Estimates from a network trained on simulations for known or invented materials:

Crystal; Symmetry; Theory; Result
CrTi3(VO4)6; R3, no. 146; ML-DFT-r2SCAN; effective hole mass 7.3 m_e
C9H10ClNO5S; P-1, no. 2; ML-r2SCAN+rVV10; effective hole mass 9.2 m_e
Al3OF7; C2, no. 5; ML-DFT-r2SCAN; effective hole mass 8.4 m_e
Li2GeMgO4; I-4m2, no. 119; ML-r2SCAN+U; effective hole mass 2.46 m_e
YCrAsO6; P4_2nm, no. 102; ML-r2SCAN+U; effective hole mass 3.3 m_e
CsAgZrS3; Cmcm, no. 63; ML-DFT-r2SCAN; effective hole mass 0.68 m_e
BaSr2MgSe4; Cmcm, no. 63; ML-r2SCAN+rVV10; effective hole mass 1.09 m_e
Rb2PbPaSe4; P2/m, no. 10; ML-r2SCAN+rVV10; effective hole mass 4.8 m_e
BaPO2F; Cmcm, no. 63; ML-DFT-r2SCAN; effective hole mass 2.16 m_e
KRbCa4Nb6O20; P1, no. 1; ML-DFT-r2SCAN; effective hole mass 4.5 m_e
Zn(NH3)CO3; Pna2_1, no. 33; ML-r2SCAN+rVV10; effective hole mass 4.7 m_e
Cs3Al4Ir2F22; I4/mmm; ML-DFT-r2SCAN; effective hole mass 16.9 m_e
Cs2RaNiRhF12; P-4, no. 81; ML-DFT-r2SCAN; effective hole mass 18.7 m_e
KPb2NpF8; P2/m, no. 10; ML-r2SCAN+rVV10; effective hole mass 37 m_e
Ag3Sn3BiSb2Se9; P-1, no. 2; ML-r2SCAN+rVV10; effective hole mass 0.43 m_e
Sr3ZrV2O9; C2, no. 5; ML-r2SCAN+rVV10, without spin-orbit coupling, averaged at 300 K, over all directions; avg. mh* 4.3 m_e
La2O2S (lanthanum oxysulfide); P6_3/mmc, no. 194; ML-DFT-r2SCAN; effective hole mass 1.65 m_e
Ca2ZrF8; I-42m, no. 121; ML-DFT-r2SCAN; effective hole mass 8.3 m_e
In2GeTe4; C2/m; ML-HSE06 with spin-orbit coupling where it matters, averaged at 300 K, over all directions; direction-averaged hole mass from HSE06 0.239 m_e
Pr2Cr3O12; Fddd; ML-DFT-r2SCAN; effective hole mass 10.5 m_e
CH6Cl6N3Sb; P-1, no. 2; ML-r2SCAN+rVV10; effective hole mass 7.1 m_e
MgVTeO5; P1; ML-r2SCAN+U; effective hole mass 9.6 m_e
Lu3GaSe6; Cmc21; ML-r2SCAN+rVV10; effective hole mass 0.66 m_e
Nb2Ga9AgF35; Ibam, no. 72; ML-DFT-r2SCAN; effective hole mass 23.9 m_e